Machine-learning estimates for materials that may not exist

- Ti14MnFe2Mo8Rh7 (Fm-3m): ML-r2SCAN predicted band gap 0.0 eV